Estimates from a network trained on simulations (not first-principles results):

## Nb(110)–rutile-type SnO2(110) interface
ML-r2SCAN+rVV10 with HSE06 band edges results
electron barrier: -0.49 eV

## HfSiO4(100) (I4_1/amd)/Ta4AlC3(0001) (P6_3/mmc)
ML-r2SCAN+rVV10 results
remark: this method failed a lab check
work of separation: 2.10 J/m²

## Cd0.3125Zn0.6875Se–Al0.0625Ga0.9375As0.8125P0.1875 heterointerface, pseudomorphic on InP(001)
ML-HSE06 + SOC results
remark: this method failed a lab check
electron barrier from the first layer into the second: 0.03 eV

## C16H14O2 in P2_1, No. 4, (100) surface, from the bulk band edges
ML-HSE06 results
ionization potential: 5.62 eV

## Sr2P2TeO9 in P-1, No. 2, T = 300 K
ML-r2SCAN+U results
isotopically pure lattice thermal conductivity: 1.56 W/(m K)

## H33C8N15O16 in C2, neutral N vacancy, N-rich
ML-r²SCAN results
formation energy: 1.44 eV

## Ca2ZnMoO6 in P2_1/c, No. 14, (021) surface
ML-r²SCAN results
surface energy: 1.08 J/m²

## Sr4La12Fe3Ag in P3m1, No. 156
ML-r²SCAN results
shear modulus: 9.9 GPa